Neural-network predictions for materials that may not exist (not simulated directly).

| compound | space group | method | result |
|---|---|---|---|
| calcium peroxide (001) [I4/mmm]/silica (10-10) [P3_221] interface | - | ML-r²SCAN+rVV10 with HSE06 band edges | CBO (film − the substrate) -0.71 eV |
| monoclinic MnCaCl4 | C2/m, No. 12 | ML-r²SCAN+U+rVV10 shifted to the HSE06 gap | long-wavelength Δn 0.046 |
| hexagonal Pa10Sb3Bi4 | P6_3/m, No. 176 | ML-r2SCAN | σ_abs/V for a small spherical nanoparticle in water at λ = 400–700 nm 14.4 μm²/μm³ |
| orthorhombic NaAgGeO3(010) | P2_12_12_1, No. 19 | ML-r2SCAN | mean tensile surface stress (τ_11 + τ_22)/2 -0.27 N/m |
| MgNiSe2 | Pnn2 | ML-r²SCAN+rVV10 | phonon free energy F_ph(200 K) 9.4 meV per atom |
| hexagonal BaPdGa | P-62m, No. 189 | ML-r2SCAN | interband contribution to ε_2 at 1 eV 29.2 |
| orthorhombic ScPt2 | Cmce, No. 64 | ML-r²SCAN+rVV10 | interband contribution to ε_2 at 1.5 eV 23.3 |
| orthorhombic BaSrBe2Zn2Pt4 | Pmm2, No. 25 | ML-r2SCAN | ρ × λ (best axis) 15.0 ×10⁻¹⁶ Ω m² |